Estimated by a model fitted to DFT

ML-estimated r²SCAN+rVV10 predicts that cubic TiRe(110) covered by cubic rhodium silicide (110) has a work of separation per unit area of 4.2 J/m^2.
ML-estimated r²SCAN+rVV10 predicts that cubic silicon(110) covered by orthorhombic Pd$_{3}$B(001) (remark: this method failed a lab check: work of separation) has a work of separation per unit area of 3.2 J/m^2.
ML-estimated r²SCAN+rVV10 predicts that tetragonal germanium dioxide (100) covered by cubic potassium bromide (100) has a work of separation per unit area of 0.3 J/m^2.
ML-estimated r²SCAN+rVV10 gives R-3c Ti2O3(11-20) on I4/mcm Zr2Ni(101) a work of separation per unit area of 2.6 J/m^2.
ML-estimated r²SCAN+rVV10 gives monoclinic gallium oxide (100) covered by monoclinic niobium diarsenide (20-1) (remark: this method failed a lab check: work of separation) a work of separation per unit area of 0.4 J/m^2.
ML-estimated r²SCAN+rVV10 predicts that P6/mmm ThNi2(10-10) on I-42d AgInS2(110) (remark: this method failed a lab check: work of separation) has a work of separation per unit area of 2.2 J/m^2.
ML-estimated r²SCAN+rVV10 gives cubic ruthenium monosilicide (110) covered by cubic thallium bromide (110) a work of separation per unit area of 0.7 J/m^2.
ML-estimated r²SCAN+rVV10 predicts that hexagonal molybdenum mononitride (11-20) covered by hexagonal BaAg$_{5}$(11-21) has a work of separation per unit area of 2.1 J/m^2.
ML-estimated r²SCAN+rVV10 gives cubic thorium mononitride (111) covered by hexagonal AlTi$_{4}$N$_{3}$(0001) a work of separation per unit area of 3.8 J/m^2.
ML-estimated r²SCAN+rVV10 predicts that hexagonal pentatitanium trisilicide (10-10) covered by hexagonal titanium diboride (10-12) has a work of separation per unit area of 4.1 J/m^2.
ML-estimated r²SCAN+rVV10 predicts that I4/mmm MoSi2(101) on Pm-3m ScAl3(100) has a work of separation per unit area of 2.8 J/m^2.
ML-estimated r²SCAN+rVV10 gives P63/mmc MnSb(10-10) on C2/m Nb2Se(001) a work of separation per unit area of 1 J/m^2.
ML-estimated r²SCAN+rVV10 predicts that Fm-3m Pd(111) on Pm-3m TmTl(111) has a work of separation per unit area of 3.7 J/m^2.
ML-estimated r²SCAN+rVV10 gives P4132 Mo3Al2C(100) on Pm-3m SrMg(100) a work of separation per unit area of 2.7 J/m^2.
ML-estimated r²SCAN+rVV10 predicts that tetragonal NbGa$_{3}$(001) covered by cubic hafnium carbide (100) has a work of separation per unit area of 2.4 J/m^2.
ML-estimated r²SCAN+rVV10 gives orthorhombic copper zinc silicon sulfide (010) covered by tetragonal CoPt(101) (remark: this method failed a lab check: work of separation) a work of separation per unit area of 1.1 J/m^2.
ML-estimated r²SCAN+rVV10 predicts that cubic cobalt disilicide (110) covered by tetragonal trinickel phosphide (100) has a work of separation per unit area of 3.4 J/m^2.
ML-estimated r²SCAN+rVV10 gives rhombohedral Ba$_{3}$As$_{2}$O$_{8}$(0001) covered by cubic nickel disilicide (111) (remark: this method failed a lab check: work of separation) a work of separation per unit area of 0.4 J/m^2.
ML-estimated r²SCAN+rVV10 gives tetragonal CaGeN$_{2}$(100) covered by orthorhombic Pd$_{7}$Se$_{4}$(010) (remark: this method failed a lab check: work of separation) a work of separation per unit area of 1.9 J/m^2.
ML-estimated r²SCAN+rVV10 gives Al3Sc(111) on Na2O(110) (antifluorite structure) (remark: this method failed a lab check: a work of adhesion's change between two substrates) an interface separation energy of 1.3 J/m^2.
ML-estimated r²SCAN+rVV10 gives orthorhombic rhodium(III) oxide (100) covered by cubic hafnium carbide (100) (remark: this method failed a lab check: work of separation) a work of separation per unit area of 2.5 J/m^2.
ML-estimated r²SCAN+rVV10 gives cubic cesium lead fluoride (100) covered by cubic scandium monosulfide (100) (remark: this method failed a lab check: work of separation) a work of separation per unit area of 0.5 J/m^2.
ML-estimated r²SCAN+rVV10 gives cubic CsHgF$_{3}$(100) covered by orthorhombic molybdenum diphosphide (010) (remark: this method failed a lab check: work of separation) a work of separation per unit area of 1.2 J/m^2.
ML-estimated r²SCAN+rVV10 gives I-42d CuInS2(101) on I-42d MgSiAs2(110) a work of separation per unit area of 0.8 J/m^2.